Crystal	Method	Remark	Electron Schottky barrier [eV]
fcc Ni(110) contact on P-AuBr(001)	ML-r2SCAN+rVV10 with HSE06 band edges	this method failed a lab check	1.7
Cmce Ga(111) on R-3m GaGeTe(0001)	ML-r2SCAN+rVV10 with HSE06 band edges	this method failed a lab check	0.3
rhombohedral Sb(0001) contact on trigonal CaMg₂N₂(0001)	ML-r2SCAN+rVV10 with HSE06 band edges	this method failed a lab check	2.8
orthorhombic CrB(021) contact on InAlO₃(101̄2) (P6₃/mmc)	ML-r2SCAN+rVV10 with HSE06 band edges	this method failed a lab check	0.6